Formula	Symmetry	Method	αs (opaque sample) [%]
cubic Al9Cu3Rh intermetallic	#230	ML-DFT (r2SCAN)	34
rhombohedral Hf2Cr3Al intermetallic	#166	ML-DFT (r2SCAN)	42
orthorhombic TaRu2 intermetallic	#62	ML-DFT (r2SCAN)	39
monoclinic Bi3Sb3PtRh	#12	ML-r²SCAN+rVV10	40
hexagonal Pd2ZrIn intermetallic	#194	ML-DFT (r2SCAN)	48
tetragonal lanthanum tin sulfide La2SnS	#123	ML-r²SCAN+rVV10	56
cubic URu2Zn20 intermetallic	#227	ML-DFT (r2SCAN)	38
cubic TiCo2Zn intermetallic	#225	ML-DFT (r2SCAN)	45